Estimates, from a fitted model

Columns: ML-estimated Vickers hardness [GPa]; ML-estimated thermal expansion coefficient [10⁻⁶/K]; ML-estimated polycrystalline bulk modulus [GPa]; ML-estimated formation energy [eV/atom]
yttrium monobromide [Fm-3m] = 1.59 20 35.9 -1.55
CrMnNi = 3.57 14 133 -0.12
Cd2La2NiO7Rb2 = 4.53 15 83 -2.21
EuTiCuS3 = 2.89 15 63 -1.58
IOs3 = 4.72 9 111 0.19
Pt1.91Rh2.09 = 0.78 9 275 0.00
C2HfMo = 19.2 6.9 284 -0.66
Mg2PdSb2 = 2.85 17 61 -0.55
MnBi2Te2S2 = 1.08 14 32.5 -0.42
Ti0.86Zr0.14 = 2.34 8 101 -0.04
TiV2 [P63/mmc] = 4.08 8 137 -0.04
Cl12Hf3Li2Te = 1.37 25 19.7 -1.95
Cd2Si = 3.05 16 63 0.02
HfVTaAgZrC5 [Fm-3m] = 15.1 7.4 224 -0.54
Cd25Mg21 [R-3c] = 1.35 26 44.3 -0.09
Ti0.8Ta0.2C = 31.0 7.8 260 -0.95
HfRu5Si2 [P63/mmc] = 10.9 9 250 -0.59
B7H5K2O14 = 3.23 26 30.2 -2.23
As12Zr = 4.04 13 54 -0.20
GdZn0.8Ga0.2 = 2.24 15 54 -0.46
Ti0.74Ta0.26N = 18.5 9 305 -1.67
Ho2NbNdO7 = 8.7 9 142 -3.63
AlB2Mg2Pt5 = 8.4 11 196 -0.67
HNiO2 [P21/c] = 7.5 12 108 -1.08
Bi8CsMg6Tm3 = 1.85 16 35.7 -0.57
iridium monoboride = 14.6 6.9 281 -0.23
Mn2Se = 2.96 21 64 -0.42
Ti2Al0.45Sn0.55C = 3.97 9 151 -0.79
Mn4.95Cr0.05Ge2 = 5.1 19 85 -0.16
Cd2GaO2 = 4.35 12 99 -1.28
Rh0.0089Ru0.8811Os0.08Ni0.03As2 = 9.7 8 158 -0.37
La0.4Bi0.6Mn0.5Fe0.5O3.09 = 6.9 10 121 -2.12